Surrogate-model predictions

ML-predicted HSE06 predicts that N on O's site next to interstitial K in monoclinic HfO2 (P21/c) has a binding energy (positive if they attract) (N_O(+1) + K_i(+1) → N_O–K_i(+2)) of 0.07 eV.